Learned estimates of DFT results for possibly hypothetical materials (not first-principles results).

Compound  Space group  System  Method  Remark  Result
Cu₂ZnGeTeS₃  Cm  substitutional magnesium on the copper site  an ML model of the study of a defect (r2SCAN, against HSE06's band edges)  further charges may be stable  defect's formation energy in mid-gap, under the growth that favours it 0.86 eV
TlLu₂CuS₄  P2₁/m  lutetium-site vacancy, Δμ at the growth limit of lowest defect ΔH_f  ML-r2SCAN+rVV10 with HSE06 band edges  further charges may be stable  formation energy with Fermi level in mid gap 0.09 eV
BaO  P63/mmc  Cs on Ba's site  an ML model of the study of a defect (r2SCAN, against HSE06's band edges, with one trapped carrier's self-interaction removed)  further charges may be stable  defect's formation energy in mid-gap, under the growth that favours it -0.30 eV
ZnSiN2  I-42d  N on Zn's site, in the growth that favours it most  ML-r2SCAN with HSE06 band edges  further charges may be stable  formation energy with Fermi level in mid gap 7.50 eV
HfSnO₄  P1̄  substitutional aluminum on the tin site, Δμ at the growth limit of lowest defect ΔH_f  ML-r2SCAN with HSE06 band edges  further charges may be stable  formation energy with Fermi level in mid gap 1.04 eV
Cu₂CdGeTe₂Se₂  C2  substitutional manganese on the germanium site, Δμ at the growth limit of lowest defect ΔH_f  ML-r2SCAN+rVV10 with HSE06 band edges  further charges may be stable  formation energy with Fermi level in mid gap 0.84 eV
aluminium arsenate  I4̄  substitutional nickel on the aluminum site  an ML model of the study of a defect (r2SCAN+rVV10, against HSE06's band edges, with one trapped carrier's self-interaction removed)  further charges may be stable  defect's formation energy in mid-gap, under the growth that favours it 1.64 eV
B2O2S  I41/amd  B on S's site, in the growth that favours it most  ML-r2SCAN with HSE06 band edges  further charges may be stable  formation energy with Fermi level in mid gap 4.46 eV
NaCuSi₆As₆  P2/m  sodium-site vacancy, Δμ at the growth limit of lowest defect ΔH_f  ML-r2SCAN+rVV10 with HSE06 band edges  further charges may be stable  formation energy with Fermi level in mid gap 0.50 eV
chalcopyrite lithium aluminum telluride  -  substitutional lanthanum on the aluminum site, Δμ at the growth limit of lowest defect ΔH_f  ML-r2SCAN+rVV10 with HSE06 band edges  further charges may be stable  formation energy with Fermi level in mid gap 1.82 eV
Cu₂InAlTe₄  I4̄2m  substitutional palladium on the indium site, Δμ at the growth limit of lowest defect ΔH_f  ML-r2SCAN+rVV10 with HSE06 band edges  further charges may be stable  formation energy with Fermi level in mid gap 1.25 eV
Sc3RhS6  F222  Mg on Sc's site  an ML model of the study of a defect (r2SCAN+rVV10, against HSE06's band edges, with one trapped carrier's self-interaction removed)  further charges may be stable  defect's formation energy in mid-gap, under the growth that favours it 0.44 eV